We used a machine-learned model to estimate what the named method would give for every value below; these are not calculations or measurements. Some random noise has been added.

Our ML-predicted HSE06 estimate of the overall cluster binding energy (all species neutral, positive when more stable than the fully separated parts) for the GeZn3V complex in Si (Fd-3m) is 6.1 eV.
ML-predicted r2SCAN | the Sb(0001)/ZnO(10-10) (wurtzite structure) interface after the addition of 10.9 atoms of S per square nanometre (remark: not checked against measurements) | interfacial work of separation | about 0.2 J/m²
Modelling a pair of adjacent defects in GeO2 (P3121) comprising an extra H atom between lattice sites and substitutional Te on the O site with ML-predicted HSE06, one finds that the defect binding energy (pair and separate parts all uncharged, positive means bound) is -0.3 eV.
Modelling P at a site normally held by N with the C_N substitutional defect as its nearest neighbour in AlN with ML-predicted HSE06, one finds that the binding energy (neutral pair relative to its separate neutral parts, positive if bound) is 1.1 eV.
